Rough figures, taken from calculations and perturbed at random.

Estimated association energy for neutral pair from neutral constituents (positive if bound) for substitutional Al on the Hf site complexed with substitutional La on the Hf site (AlHf–LaHf) in ordered Hf0.5Zr0.5O2 (Pc, #7, chemically ordered alloy) (remark: the host may rearrange around Al_Hf–La_Hf(0)) (approximate HSE06): 1.97 eV.
With approximate HSE06, the association energy for neutral pair from neutral constituents (positive if bound) for substitutional Al on the Ti site complexed with substitutional F on the O site (AlTi–FO) in rutile (TiO2) (remark: sensitive to the host's soft mode) is 3.3 eV.
Note on substitutional P on the C site complexed with substitutional P on the Si site (PC–PSi) in 4H-SiC (P6_3mc, #186): association energy for neutral pair from neutral constituents (positive if bound) with approximate HSE06 is about 0.5 eV.
In the case of substitutional La on the Hf site complexed with substitutional Sr on the Hf site (LaHf–SrHf) in monoclinic HfO2 (P2_1/c, #14) (remark: the host may rearrange around La_Hf–Sr_Hf(0); the host may rearrange around Sr_Hf(0)), the association energy for neutral pair from neutral constituents (positive if bound) from approximate HSE06 is 1.47 eV.
The approximate HSE06 functional places the association energy for neutral pair from neutral constituents (positive if bound) for substitutional F on the O site complexed with substitutional La on the Hf site (FO–LaHf) in ferroelectric orthorhombic HfO2 at about 5.12 eV.
Approximate HSE06 association energy for neutral pair from neutral constituents (positive if bound) for Al on B's site next to Mg on B's site in h-BN (P63/mmc) (remark: Al_B–Mg_B(0) has rearranged away from the named sites): about 0.50 eV.
Turning to In on Hf's site next to N on O's site in monoclinic HfO2 (P21/c), the approximate HSE06 association energy for neutral pair from neutral constituents (positive if bound) amounts to 1.7 eV.
For substitutional Mg on the Al site complexed with a H interstitial defect (Mg_Al–H_i) in sapphire (Al2O3), the association energy for neutral pair from neutral constituents (positive if bound) at the approximate HSE06 level of theory is about 6.45 eV.
Within approximate HSE06, the association energy for neutral pair from neutral constituents (positive if bound) for substitutional F on the O site complexed with an O antisite on the N site (FO–ON) in sinoite (Si2N2O) (remark: the host may rearrange around F_O(0)) comes to about 3.28 eV.
Here the association energy for neutral pair from neutral constituents (positive if bound) for substitutional Na on the Sr site complexed with an O monovacancy (NaSr–VO) in tetragonal SrTiO3 (I4/mcm, #140) (remark: sensitive to the host's soft mode; the perfect host can distort, which the reference lacks) is given by approximate HSE06 as 2.7 eV.
System: substitutional Nb on the Mo site complexed with a S monovacancy (NbMo–VS) in molybdenite (MoS2) (P6_3/mmc, #194); functional: approximate HSE06; association energy for neutral pair from neutral constituents (positive if bound): about -0.6 eV.
Property: association energy for neutral pair from neutral constituents (positive if bound); system: substitutional F on the N site complexed with a H interstitial defect (F_N–H_i) in GaN; approximate HSE06 value: about 1.85 eV.
Modelling substitutional S on the O site complexed with a K interstitial defect (S_O–K_i) in low quartz (SiO2) (remark: the host may rearrange around S_O–K_i(0)) with approximate HSE06, one finds that the association energy for neutral pair from neutral constituents (positive if bound) is 0.23 eV.
Note that the approximate HSE06 association energy for neutral pair from neutral constituents (positive if bound) for F on N's site next to Mn on Ga's site in wurtzite GaN (P63mc) is about 1.48 eV.
Using approximate HSE06, we find that the association energy for neutral pair from neutral constituents (positive if bound) for Sc on Al's site next to Y on Al's site in wurtzite AlN (P63mc) is 0.13 eV.
Our approximate HSE06 estimate of the association energy for neutral pair from neutral constituents (positive if bound) for O on P's site next to S on P's site in zinc-blende InP (F-43m) (remark: the host may rearrange around O_P–S_P(0)) is about 0.68 eV.
The approximate HSE06 value of the association energy for neutral pair from neutral constituents (positive if bound) for substitutional Ge on the Zr site complexed with substitutional Mg on the Zr site (GeZr–MgZr) in monoclinic ZrO2 (remark: the host may rearrange around Ge_Zr–Mg_Zr(0)) is 0.79 eV.
